Approximate values from a learned model (not calculations)

With ML-HSE, we obtain for CaH6CBrN3Cl2 [P3m1, #156] an electronic permittivity of 2.57.